ML-r²SCAN+rVV10 with HSE06 band edges gives interstitial Zn in HgZn3Te4 (P-4m2) (in the growth that favours it most) (remark: further charges may be stable) an E_form (EF at midgap) of 2.09 eV. ML-r²SCAN with HSE06 band edges predicts that Cd on Sn's site in CdBeSn2P4 (I-4) (in the growth that favours it most) (remark: further charges may be stable) has an E_form (EF at midgap) of 0.87 eV. ML-r²SCAN with HSE06 band edges gives Mg on Sc's site in SrSc2(SeO3)4 (P-1) (in the growth that favours it most) (remark: further charges may be stable) an E_form (EF at midgap) of -0.36 eV. ML-r²SCAN+rVV10 with HSE06 band edges gives a Ni dopant on a Cu site (Ni(Cu)) in Cu₆NbVTe₈ (P-42m) (in the growth that favours it most) (remark: further charges may be stable) an E_form (EF at midgap) of 0.70 eV. ML-r²SCAN with HSE06 band edges predicts that N on O's site in Ba2GaNbO6 (Fm-3m) (in the growth that favours it most) (remark: further charges may be stable) has an E_form (EF at midgap) of 1.91 eV. ML-r²SCAN with HSE06 band edges predicts that Nb on Hf's site in HfTi3O8 (P-1) (in the growth that favours it most) (remark: further charges may be stable) has an E_form (EF at midgap) of -0.37 eV. an ML model of the study of a defect (r²SCAN, against HSE06's band edges) predicts that a Zn interstitial defect (Znᵢ) in ordered K₁.₅Na₁.₅Sr₄Bi₄Au₂ (P2₁/m) (remark: further charges may be stable) has a defect formation energy at mid-gap under the most favorable growth conditions of 1.45 eV. ML-r²SCAN with HSE06 band edges predicts that a La dopant on a Ba site (La(Ba)) in Ba₂Y₂O₅ (C2/m) (in the growth that favours it most) (remark: further charges may be stable) has an E_form (EF at midgap) of -1.35 eV. an ML model of the study of a defect (r²SCAN, against HSE06's band edges) gives interstitial Cu in Y2Si2O7 (C2/m) (remark: further charges may be stable) a defect formation energy at mid-gap under the most favorable growth conditions of 2.33 eV. ML-r²SCAN with HSE06 band edges gives antisite Pb on the Ti sublattice (Pb(Ti)) in PbTi₂O₅ (Pbam) (in the growth that favours it most) (remark: further charges may be stable) an E_form (EF at midgap) of 1.34 eV. ML-r²SCAN with HSE06 band edges predicts that antisite Zr on the Ge sublattice (Zr(Ge)) in Zr₅Ge₃O₁₆ (C2) (in the growth that favours it most) (remark: further charges may be stable) has an E_form (EF at midgap) of 0.79 eV. ML-r²SCAN with HSE06 band edges predicts that a vacant As site (Va(As)) in InAl₂As₃ (Cc) (in the growth that favours it most) (remark: further charges may be stable) has an E_form (EF at midgap) of 2.67 eV.